{"formula": "ordered Na0.5Li0.5BeAs", "sg": "P4/nmm, no. 129", "xc": "ML-r²SCAN", "effective mass of a hole (m*h) [mₑ]": 0.49}
{"formula": "Hf4Sc5Ti4Nb12In15", "sg": "P4/mmm", "xc": "ML-r²SCAN", "free-carrier plasma frequency [eV]": 2.53}